# Neural-network predictions

BaCa2ZnS4 [Cmcm], (010) surface by ML-r2SCAN+rVV10 => surface energy per unit area 0.75 J/m2
BaLa6AgP5(10-12) [No. 187] by ML-r2SCAN meta-GGA => surface energy per unit area 0.80 J/m2